Estimates, from a fitted model

Columns: ML-estimated total thermal conductivity [W/m·K]; ML-estimated bulk modulus B [GPa]
Mn₃Ge₂Te₆, 1.60, 28.3
GePbS₂, 0.84, 40.8
In₅AgO₈, 6.6, 160
Ni₂GdP₂ (space group I4/mmm, tetragonal), 22.1, 131
Ga2SeS4, 1.71, 25.9
GdSiTe3, 1.06, 30.4
NiNdSr₂S₃Br₃, 0.85, 41.4
Ni₂YSbO₆, 5.4, 177
Ho₀.₀₅La₁.₉₅C₂.₅₆₆, 2.44, 80
Zn₂.₈Fe₀.₀₅O₄, 6.7, 138
KYbCdTe3, 0.85, 22.8
Li0.88Ag0.12InS2 (space group Pna21), 2.51, 43.6
Ni₂NaP₂, 27.4, 98
La5Rh2, 0.95, 41.0
BiSn₃Li₉Te₃S₆, 0.74, 29.9
Sm2Hf2O7, 1.96, 175